compound	symmetry	theory	max. longitudinal piezo voltage constant g [mV m/N]
trigonal Mo₃RuSe₄S₄	P3m1	ML-r²SCAN+rVV10 and r²SCAN	7
tetragonal ZrCu₂SiSe₄	I4̄2m	ML-r²SCAN and PBEsol+U	34
hexagonal RbAlF₄ (rubidium aluminum fluoride)	P6̄2m	ML-r2SCAN meta-GGA	13
Ba2Sr2Mg3F14	P1	ML-r2SCAN meta-GGA	106
tetragonal In₃AgP₂Te₂	P4̄m2	ML-r²SCAN+rVV10 and r²SCAN	14
low-temperature Li₃AsO₄	-	ML-r2SCAN meta-GGA	133
kesterite ZnCu₂GeTe₄	-	ML-r²SCAN+rVV10 and r²SCAN	7
cubic Ag₃TaSe₄ (silver tantalum selenide)	P4̄3m	ML-r²SCAN+rVV10 and r²SCAN	116
orthorhombic Te₂SeO₇	Pmn2₁	ML-r²SCAN+rVV10 and r²SCAN	158
rhombohedral CrTa₃P₆O₂₄	R3	ML-r²SCAN+U and HSE06	18
trigonal LaPtTaO₆ (lanthanum platinum tantalum oxide)	P312	ML-r2SCAN meta-GGA	24
monoclinic ordered SrTe₀.₂₅S₁.₇₅	P2₁	ML-r²SCAN and HSE06	53